Estimates from a network trained on simulations for real and hypothetical materials

ML-r2SCAN+rVV10 run on Y3InS6 [Cmc21] finished: upper limit of the phonon spectrum = 377 1/cm
ML-r2SCAN+U run on MnGe2TeO8 [Cmmm, No. 65] finished: upper limit of the phonon spectrum = 813 1/cm
ML-r2SCAN meta-GGA run on GaCo7Ni3Pd2 [Cmm2, No. 35] finished: upper limit of the phonon spectrum = 301 1/cm
ML-r2SCAN meta-GGA run on Sc4PTe3 [Cmmm] finished: upper limit of the phonon spectrum = 335 1/cm
ML-r2SCAN+U run on La2Mn2V5O14 [Cmce, No. 64] finished: upper limit of the phonon spectrum = 759 1/cm
ML-r2SCAN meta-GGA run on Ba2Mg6RhZn [P-1, No. 2] finished: upper limit of the phonon spectrum = 297 1/cm
ML-r2SCAN meta-GGA run on ScNbSiBi12O24 [P21/c] finished: upper limit of the phonon spectrum = 882 1/cm
ML-r2SCAN+U run on ZnSeI2O6 [R3, No. 146] finished: upper limit of the phonon spectrum = 774 1/cm
ML-r2SCAN+rVV10 run on HfO(NO3)2 [C2/c, No. 15] finished: upper limit of the phonon spectrum = 1737 1/cm
ML-r2SCAN meta-GGA run on AgGaSiSe4 [I-4] finished: upper limit of the phonon spectrum = 428 1/cm
ML-r2SCAN meta-GGA run on MgTi5MnCrO14 [P-1] finished: upper limit of the phonon spectrum = 818 1/cm
ML-r2SCAN meta-GGA run on La6TaPt9Rh5 [P-1, No. 2] finished: upper limit of the phonon spectrum = 215 1/cm
ML-r2SCAN meta-GGA run on Ca8AsPd2 [P2] finished: upper limit of the phonon spectrum = 222 1/cm
ML-r2SCAN meta-GGA run on La2O3 [Ia-3] finished: upper limit of the phonon spectrum = 539 1/cm
ML-r2SCAN meta-GGA run on MgIn2(BeO3)2 [P-1] finished: upper limit of the phonon spectrum = 997 1/cm
ML-r2SCAN+U run on Rb2VCl4F [P4/mmm, No. 123] finished: upper limit of the phonon spectrum = 529 1/cm
ML-r2SCAN+U run on Cd2FeSbO6 [P1, No. 1] finished: upper limit of the phonon spectrum = 708 1/cm
ML-r2SCAN+U run on Nd2Co(SO4)2(SeO3)2 [P-1, No. 2] finished: upper limit of the phonon spectrum = 1216 1/cm
ML-r2SCAN meta-GGA run on NaPbF3 [P2_1/m, No. 11] finished: upper limit of the phonon spectrum = 428 1/cm
ML-r2SCAN meta-GGA run on La2Cu2Si4NiO13 [P-6c2] finished: upper limit of the phonon spectrum = 1109 1/cm
ML-r2SCAN+U run on Ba2WMoO6 [P21/c] finished: upper limit of the phonon spectrum = 796 1/cm
ML-r2SCAN+rVV10 run on Ba2Fe6O11 [P321, No. 150] finished: upper limit of the phonon spectrum = 785 1/cm
ML-r2SCAN+rVV10 run on Zr2BrCl3 [P-6m2] finished: upper limit of the phonon spectrum = 331 1/cm
ML-r2SCAN+rVV10 run on Re4P2Se2S6I3Br [P-1] finished: upper limit of the phonon spectrum = 562 1/cm
ML-r2SCAN meta-GGA run on SnZr3O8 [I-42m, No. 121] finished: upper limit of the phonon spectrum = 753 1/cm
ML-r2SCAN+rVV10 run on NaAlSiTe4 [I-4, No. 82] finished: upper limit of the phonon spectrum = 377 1/cm
ML-r2SCAN+U run on TiZnCoSn2O6 [P-1, No. 2] finished: upper limit of the phonon spectrum = 746 1/cm
ML-r2SCAN+rVV10 run on RbTiSe2S [P-1] finished: upper limit of the phonon spectrum = 415 1/cm
ML-r2SCAN meta-GGA run on MgV2Co3Sb3 [Imm2, No. 44] finished: upper limit of the phonon spectrum = 347 1/cm
ML-r2SCAN meta-GGA run on Sr11(CN2)2N6 [P4_2/mnm, No. 136] finished: upper limit of the phonon spectrum = 1941 1/cm
ML-r2SCAN meta-GGA run on BaRh2P3 [P2_1/c, No. 14] finished: upper limit of the phonon spectrum = 464 1/cm
ML-r2SCAN meta-GGA run on Sr2Y2O5 [Pnma] finished: upper limit of the phonon spectrum = 633 1/cm